Task: estimate the ML-r2SCAN meta-GGA result for dilute-limit W incorporation in scandium (P63/mmc).
Answer: solution energy relative to the elemental solute 1.30 eV